Learned estimates of DFT results for known or invented materials:

crystal  method  remark  work of separation [J/m^2]
MgSiN2(010) (β-NaFeO2 structure) covered by Pb(111)  ML-r2SCAN+rVV10  this method failed a lab check  0.68
NbB(010) (CrB structure) covered by Au(001)  ML-r2SCAN+rVV10  this method failed a lab check  3.71
Ni2B(101) (CuAl2 structure) covered by Au(001)  ML-r2SCAN+rVV10  this method failed a lab check  3.08
Os(0001) on Ti2N(111) (anti-rutile structure)  ML-r2SCAN+rVV10  this method failed a lab check  4.27
Sn-ended Zr2SnC(0001) (211 MAX structure) covered by Ba(110)  ML-r2SCAN+rVV10  this method failed a lab check  1.85
TiB(101) (FeB structure) covered by Pt(001)  ML-r2SCAN+rVV10  this method failed a lab check  5.12
GaN(10−10) (wurtzite structure) covered by Mo(110)  ML-r2SCAN+rVV10  this method failed a lab check  2.97
N-ended TaN(11−21) (ε-TaN structure) covered by Pd(111)  ML-r2SCAN+rVV10  this method failed a lab check  3.15